Machine-learning estimates, not calculations

Crystal	Symmetry	System	Theory	Remark	Result
GaSb-I	-	(Lu_Ga–K_Ga) defect complex	ML-HSE06	shallow levels aren't counted	Ec − ε(-1/-2) 0.44 eV
zincblende GaAs	-	(P_Ga–N_As) defect complex	surrogate HSE06	shallow levels aren't counted	Ec − ε(+1/0) 0.97 eV
cubic Y2O3	Ia-3	Ga on Y's site next to Zn on Y's site	estimated HSE06	shallow levels aren't counted	ε(+1/0) − Ev 1.05 eV
InGaZnO4	P2/m	Al on In's site next to P on O's site, an ordered alloy	ML-HSE06	-	E_bind for (Al_In–P_O)⁺¹ from Al_In⁰ + P_O⁺¹ (> 0 is attractive) 0.57 eV
cubic boron monoarsenide	-	complex formed by indium substituting for boron and zinc substituting for boron	ML-estimated HSE06	shallow levels aren't counted	Ec − ε(+1/-1) 1.58 eV
CuAu-I ordered GaInAs₂	P4̄m2, no. 115	(Ti_In–Ba_Ga) defect complex, an ordered alloy	ML-HSE06	-	E_bind for neutral pair from neutral constituents (> 0 is attractive) 0.92 eV
rutile TiO₂	-	migration of the Cr interstitial, q=+2	ML-HSE06	-	migration barrier 1.49 eV
c-Si	-	(Naᵢ–Ag_Si) defect complex	estimated HSE06	-	E_bind for (Ag_Si–Naᵢ)⁰ from Ag_Si⁻¹ + Naᵢ⁺¹ (> 0 is attractive) 0.79 eV
2H-WS2	P63/mmc	F on S's site next to Zn on W's site	ML-predicted HSE06	-	E_bind for (F_S–Zn_W)⁰ from F_S⁺¹ + Zn_W⁻¹ (> 0 is attractive) 1.59 eV
beta-Si₃N₄	-	(Y_Si–Al_Si) defect complex	estimated HSE06	shallow levels aren't counted	ε(-1/-2) − Ev 1.78 eV
corundum (Al₂O₃)	-	(Y_Al–Hf_Al) defect complex	estimated HSE06	-	E_bind for (Hf_Al–Y_Al)⁻² from Hf_Al⁻² + Y_Al⁰ (> 0 is attractive) 0.9 eV
ZnS	F-43m	Co migration by the interstitial mechanism, zinc-blende, charge +2	ML-HSE06	-	migration barrier 0.56 eV
rocksalt TaC	-	Va_C-mediated Cr_C diffusion	ML-estimated r²SCAN	-	migration barrier 5.6 eV
fluorite CaF₂	-	(Cᵢ–O_F) defect complex	ML-predicted HSE06	-	E_bind for (O_F–Cᵢ)⁺³ from O_F⁰ + Cᵢ⁺³ (> 0 is attractive) 3.28 eV
monoclinic ZrO₂	-	(Cuᵢ–Ni_Zr) defect complex	surrogate HSE06	-	E_bind for n-type limit, EF = Ec (> 0 is attractive) 0.65 eV
ZrHfO₄	Pc, no. 7	(Oᵢ–Sr_Hf) defect complex, an ordered alloy	ML-predicted HSE06	shallow levels aren't counted	ε(-2/-4) − Ev 2.53 eV
ferroelectric orthorhombic HfO₂	-	(Se_O–P_Hf) defect complex	estimated HSE06	shallow levels aren't counted	ε(-1/-3) − Ev 5.11 eV
3C-SiC	-	Va_Si-mediated Ni_Si diffusion, q=-1	ML-estimated HSE06	-	migration barrier 4.08 eV
α-quartz GeO₂	P3₁21, no. 152	(P_Ge–C_O) defect complex	ML-predicted HSE06	-	E_bind for neutral pair from neutral constituents (> 0 is attractive) 2.67 eV
alpha-quartz SiO₂	P3₂21, no. 154	(O_Si–Mg_Si) defect complex	estimated HSE06	shallow levels aren't counted	ε(+2/+1) − Ev 0.58 eV
bixbyite In₂O₃	-	Va_O-mediated C_O diffusion, q=-2	estimated HSE06	-	migration barrier 2.68 eV
wurtzite GaN	-	(Oᵢ–Liᵢ) defect complex	estimated HSE06	shallow levels aren't counted	Ec − ε(+1/-1) 1.06 eV
MgO	Fm3̄m, no. 225	(Y_Mg–Y_Mg) defect complex	ML-HSE06	shallow levels aren't counted	ε(+2/+1) − Ev 5.74 eV
fcc Ag	-	Va_Ag-mediated In_Ag diffusion	ML-predicted r²SCAN	-	migration barrier 0.67 eV